These calculated values have been blurred a little, so none is exact

Nb on Hf's site next to interstitial N in m-HfO2 was studied in approximate HSE06 (remark: Nb_Hf–N_i can rearrange into a lower defect), where its transition level above valence band (+3/+2) equals 1.26 eV.

A missing aluminum atom beside a boron atom occupying an aluminum site in wurtzite AlN was studied in approximate HSE06 (remark: B_Al–v_Al can rearrange into a lower defect), where its transition level for -1/-2 relative to the VBM equals 2.66 eV.

The interstitial Cl atom in charge state -1 in GaAs (zinc-blende) was studied in approximate HSE06, where its kinetic barrier to long-range diffusion (in all three dimensions) equals 1.07 eV.

F on C's site next to P on Si's site in 4H-SiC was studied in approximate HSE06, where its binding energy for all-neutral constituents equals 1.76 eV.

Substitutional Mn on the Ga sublattice beside a Cd_Ga substitution in wurtzite GaN (space group P63mc) was studied in approximate HSE06, where its binding energy (positive if they attract) (Cd_Ga(0) + Mn_Ga(+1) → Cd_Ga–Mn_Ga(+1)) equals 1.16 eV.

Within approximate HSE06, Sn on Ga's site next to a vacancy of O in beta-Ga2O3 (space group C2/m) is found to have a complex binding energy with E_F at the conduction band's bottom of -0.2 eV.

Germanium replacing an aluminum atom paired with titanium replacing an aluminum atom in α-Al2O3 was studied in approximate HSE06, where its +1/-1 thermodynamic level (from VBM) equals 5.37 eV.

Au at a Si site in silicon was studied in approximate HSE06, where its charge transition level (+1/0) below the conduction band minimum equals 0.93 eV.

C on N's site next to a vacancy of N in β-Si3N4 was studied in approximate HSE06, where its binding energy of the pair in charge state +2 equals 0 eV.

Within approximate r2SCAN, the interstitial O atom in charge state 0 in cubic BN is found to have an activation energy for migration (in all three dimensions) of 1.85 eV.

Al at an Y site paired with a N_O substitution in cubic Y2O3 (space group Ia-3) was studied in approximate HSE06, where its energy lowering upon pairing, Al_Y(0) + N_O(-1) → Al_Y–N_O(-1) equals 0.23 eV.

A complex of tin replacing a silicon atom and zirconium in place of one silicon atom in α-quartz SiO2 was studied in approximate HSE06, where its ε(+1/0) above the valence band maximum equals 0.43 eV.

Within approximate HSE06, P substituting for Si next to P replacing a Si atom in hafnon (HfSiO4) (remark: some electrons of P_Si–P_Si(-4) may be the host's own; P_Si–P_Si(-4) may not be converged) is found to have a depth of the -2/-4 level below the CBM of 0.78 eV.

Within approximate HSE06, the nearest-neighbour configuration of one N atom in place of a host O atom and W at a site normally held by Hf in HfZrO4 (space group Pc) (an ordered alloy) (remark: a level of N_O–W_Hf may be missing) is found to have a complex binding energy, N_O(-1) + W_Hf(+1) → N_O–W_Hf(0) of 0.78 eV.

Within approximate HSE06, a W atom occupying a Mo site paired with a vacant Mo site in bulk 2H-MoS2 is found to have a binding energy (positive if they attract) (W_Mo(0) + v_Mo(-1) → W_Mo–v_Mo(-1)) of 0.24 eV.

A single O interstitial in the first coordination shell of one Ga atom in place of a host Si atom in zinc-blende SiGe (space group F-43m) (an ordered alloy) was studied in approximate HSE06, where its neutral complex dissociation energy equals 0.28 eV.